Formula, Symmetry, System, Functional, Remark, Result
HgSe2, Pnnm, "As on Se's site, in the growth that favours it most", ML-r2SCAN with HSE06 band edges, further charges may be stable, ΔHf (EF = E_VBM + Eg/2) 0.77 eV
TiMn6Ge6, "P6/mmm, no. 191", (11-20) surface, ML-DFT-r2SCAN, -, r2SCAN-calculated fluorine adsorption energy ΔE_F -1.67 eV
PbSi/a-HfO2 gate stack, -, -, ML-DFT-r2SCAN, a learned potential made the glass; this method failed a lab check, effective work function 4.10 eV
La, "P6_3/mmc, no. 194", dilute Ti impurity, ML-DFT-r2SCAN, -, E_sol relative to the pure solute element 0.84 eV
"CsPbCl3(100) on a SrF2(111) substrate, lattice match 3", -, -, ML-r2SCAN+rVV10, this method failed a lab check, work of separation (WoS) 0.39 J/m^2
MnCl2, Pbca, -, ML-DFT-r2SCAN, -, shear modulus 16.0 GPa
LiTl3O2, Ibam, -, ML-DFT-r2SCAN, -, hole effective mass mh* 0.80 m_0
"a-Se-S-In (16 at.% S and 5 at.% In, balance Se)", -, -, ML-r2SCAN with HSE06's shift, a learned potential made the glass; this method failed a lab check, estimated Tauc gap 1.46 eV